Machine-learning estimates for possibly hypothetical materials (not simulated directly)

formula; space group; functional; remark; result
Cu3Au(111) on ZrC(001) (rock salt structure); -; ML-r²SCAN+rVV10; this method failed a lab check; W_sep 2.30 J/m²
Si47P22Se31 glass; -; ML-r²SCAN+rVV10; a learned potential made the glass; modulus of elasticity 41.2 GPa
rhombohedral ZnScGaO4; R3m; ML-r²SCAN, quasi-harmonic to first order; -; αV/3 at 300 K (r2SCAN) 5.6 ppm/K
amorphous SiO2/HfO2 gate stack with 75% Ce–25% Mo oxide dipole layer; -; ML-r²SCAN; "a learned potential made the glass; this method failed a lab check; the HfO2 is largely crystalline"; threshold voltage shift -0.474 V